Estimates for ideal, clean interfaces

Fd-3m LaMg2(100) on F-43m GaN(100); ML-predicted r2SCAN+rVV10 (remark: this method failed a lab check: work of separation); work of separation: 4.3 J/m2
Fd-3m LaRh₂(110) covered by Pm-3m ThTe(110); ML-predicted r2SCAN+rVV10; work of separation: 3.2 J/m2
Pmn21 TaIrTe4(001) on C2221 Y3TaO7(110); ML-predicted r2SCAN+rVV10 (remark: this method failed a lab check: work of separation); work of separation: 0.5 J/m2
P6₃mc ZnO(0001)A covered by P6/mmm NdGa₂(10-11); ML-predicted r2SCAN+rVV10 (remark: this method failed a lab check: work of separation); work of separation: 2.7 J/m2
Pbam Pb₃O₄(100) covered by Pm-3m Na₃OCl(100); ML-predicted r2SCAN+rVV10; work of separation: 0.9 J/m2
W(110) deposited on CaMoO₄(112); ML-predicted r2SCAN+rVV10 (remark: this method failed a lab check: a work of adhesion's change between two substrates); work of separation: 1.3 J/m2
Pbcn V₂C(010) covered by P6₃/mmc Ti₂AlN(0001); ML-predicted r2SCAN+rVV10; work of separation: 5 J/m2
P6₃/mmc ZrNi₃(10-10) covered by P-6m2 MoP(10-10); ML-predicted r2SCAN+rVV10; work of separation: 4.1 J/m2
I41/a SrWO4(001) on Fm-3m RbCl(100); ML-predicted r2SCAN+rVV10; work of separation: 0.3 J/m2
Pnma SrHfO₃(010) covered by P4/mmm Sr₂Nb₅O₉(001); ML-predicted r2SCAN+rVV10 (remark: this method failed a lab check: work of separation); work of separation: 2.9 J/m2
Fm-3m PbSe(100) covered by Cmcm Zr₃AlN(001); ML-predicted r2SCAN+rVV10 (remark: this method failed a lab check: work of separation); work of separation: 2 J/m2
Pm-3m VIr₃(110) covered by R-3m Y₂C(0001); ML-predicted r2SCAN+rVV10; work of separation: 4 J/m2
Pnma MoGe₂(100) covered by P4/nmm ZrSiS(001); ML-predicted r2SCAN+rVV10; work of separation: 0.5 J/m2
CuZn(110) deposited on BeO(11−20); ML-predicted r2SCAN+rVV10 (remark: this method failed a lab check: a work of adhesion's change between two substrates); work of separation: 0.5 J/m2
Pm-3m ErMg(110) covered by P2₁/c MoO₂(10-1); ML-predicted r2SCAN+rVV10; work of separation: 3.6 J/m2
C2/m Ni₃Sn₄(100) covered by I-4 Zr₃Te(101); ML-predicted r2SCAN+rVV10; work of separation: 2.8 J/m2
Fm-3m LiCl(100) covered by F-43m NbFeSb(100); ML-predicted r2SCAN+rVV10; work of separation: 0.6 J/m2
Fd-3m LuIr₂(110) covered by Pm-3m TiRe(100); ML-predicted r2SCAN+rVV10; work of separation: 5.5 J/m2
P6₃/mmc Pt₂Si₃(10-10) covered by Fm-3m Au(100); ML-predicted r2SCAN+rVV10; work of separation: 2.3 J/m2
I4/mmm Pt2Si(100) on P63/mmc PtSb(10-10); ML-predicted r2SCAN+rVV10; work of separation: 1.5 J/m2
R-3m B₆P(0001) covered by 6H SiC(0001)A; ML-predicted r2SCAN+rVV10; work of separation: 4.3 J/m2
Im-3m W(100) covered by Pm-3n Nb₃Ge(100); ML-predicted r2SCAN+rVV10; work of separation: 5.7 J/m2
Pmc2₁ InGaN₂(010) [wurtzite (10-10)] covered by Fm-3m Pt(100); ML-predicted r2SCAN+rVV10 (remark: this method failed a lab check: work of separation); work of separation: 3.1 J/m2
F-43m AlAs(110) covered by C2/m TiO(201); ML-predicted r2SCAN+rVV10 (remark: this method failed a lab check: work of separation); work of separation: 1.7 J/m2